Estimates from a network trained on simulations for materials that may not exist (not calculations)

We ran ML-HSE06 on Ba2NbMoO6 [C2/m] and found that its electronic contribution to the dielectric constant is 5.86.

We ran ML-r²SCANh on monoclinic BaCN2 [C2, no. 5] and found that its electronic contribution to the dielectric constant is 3.19.

When monoclinic TbLiO2 [P21/c, no. 14] is calculated with ML-r²SCAN, the electronic contribution to the dielectric constant is 3.64.

When tetragonal Er2O2Te [I4/mmm, no. 139] is calculated with ML-HSE06, the electronic contribution to the dielectric constant is 6.18.

When MgZnBeO3 [Pbca] is calculated with ML-r²SCAN and r²SCAN+rVV10, the electronic contribution to the dielectric constant is 3.25.

We ran ML-r²SCAN on orthorhombic LaSi2P6 [Cmc21, no. 36] and found that its ε_elec from r2SCAN is 11.0.

We ran ML-r²SCAN+rVV10 and HSE06 on monoclinic CdZnO3H3Cl [P21/m, no. 11] and found that its electronic contribution to the dielectric constant is 2.90.

When CrLa2FeO6 [R-3] is calculated with ML-HSE06, the electronic contribution to the dielectric constant is 5.23.